To the reader: each result here is what a machine-learned model estimates the named functional would give, not a calculation or measurement. Some random noise has been added.

We consider one Zn atom in place of a host Si atom at an interface site in the V3Si/Si(110) stack (remark: an idealized interface), for which the estimated r2SCAN interface segregation energy is -1.8 eV.
Going by estimated HSE06, the attachment energy (one extra neutral interstitial joining a neutral cluster, positive if bound) for a single Pt interstitial bound to the Al2V cluster in Ge should be 4.0 eV.
The estimated r2SCAN+rVV10 number for the relaxed work of separation (cost per unit area of detaching the film, with the impurity on the more favourable face) of the Au(001)/baddeleyite-type HfO2(-111) junction incorporating 3.4 atoms/nm² of C (remark: this method failed a lab check: a work of adhesion's change between two substrates) is 0.6 J/m2.
For Fe at an interstitial site where La meets Ge(110) (remark: an idealized interface), the estimated r2SCAN interfacial segregation energy (energy at the preferred interface site, taking the semiconductor interior as zero) is -2.3 eV.
Modelling a single B interstitial at the V3Ge/Si(110) interface (remark: an idealized interface) with estimated r2SCAN, one finds that the segregation energy (final minus initial energy as the dopant leaves the semiconductor interior for the best interface site) is -3.4 eV.
Result for S occupying one Si site at the interface between Zr2Si (relaxed from COD 2310931) and SiGe(110) (remark: an idealized interface), estimated r2SCAN level, segregation energy: -3.1 eV.
For Ni at a site normally held by Si in the first coordination shell of substitutional Co on the Ge site in SiGe, ordered as zinc blende (the real alloy is random), the neutral complex binding energy expected from estimated HSE06 is 0.4 eV.
Entry for Y(0001) on HfC(001) (rock salt structure) with P impurities at 7.5e14 cm⁻² between them (remark: not checked against measurements): estimated r2SCAN work of separation = 1.66 J/m2.
The predicted binding energy (drop in energy from two distant neutral defects to one neutral pair) for a defect pair in Ge with an extra Cl atom between lattice sites next to a single Y atom replacing Ge, using estimated HSE06, is about 2.3 eV.
With the estimated r2SCAN+rVV10 functional, the separation energy per unit area (after relaxation, impurity kept on the side that minimizes the energy) for Au(111) on Mo-ended Mo2B(001) (CuAl2 structure) with O at a coverage of 0.94 ML trapped beneath the film (remark: this method has passed no lab check, and failed one on pairs that react) works out to 0.4 J/m2.
At the estimated r2SCAN level, the bulk-to-interface transfer energy (dopant energy at the best interface site minus that in the semiconductor) for C49-TiSi2 on SiGe(110) with interstitial Ta at the interface (remark: an idealized interface) is -2.6 eV.
The table lists the estimated r2SCAN interfacial work of separation (both surfaces relaxed, impurity retained by the one that binds it more strongly) for an overlayer of Ga(010) on ZrC(001) (rock salt structure) with S at 0.44 monolayer coverage at the buried interface (remark: not checked against measurements) as 0.8 J/m².
Based on estimated r2SCAN, the relaxed interfacial work of separation for the Sn(100)/Ti-ended 312 MAX-type Ti3SiC2(0001) junction incorporating 10.3 O atoms per square nanometre (remark: not checked against measurements) is estimated at about 0.6 J/m2.
Estimated HSE06 predicts the overall binding energy for a vacancy with two S and two Si on neighbouring lattice sites in Ge (remark: all defects neutral) to be about 4.16 eV.
For the energy of segregation (dopant at the optimal interface site minus dopant in the semiconductor) of the Mn interstitial at the interface that Si(001) forms with amorphous ScTaO4 (remark: an idealized interface; a learned potential made the glass), estimated r2SCAN yields about 0.5 eV.
For a defect pair in monolayer WSe2 with an empty Se lattice site next to Br at a site normally held by Se, the estimated HSE06 neutral-state binding energy is 1.0 eV.
What does estimated HSE06 give for the binding energy (cost of moving the two defects far apart, all species neutral) of a complex of Te on the Si sublattice and one Cr atom in an interstitial position at nearest-neighbour separation in Si? 0.7 eV.
